monoclinic Ba3Cr2TiO9 [C2] was studied in ML-r2SCAN+U and HSE06, where its lattice contribution to the permittivity ε_latt equals 39. trigonal Rb2CdHgBr6 [P3_121] was studied in ML-r2SCAN+rVV10 and r2SCAN, where its highest longitudinal piezoelectric charge constant d equals 7 pC/N.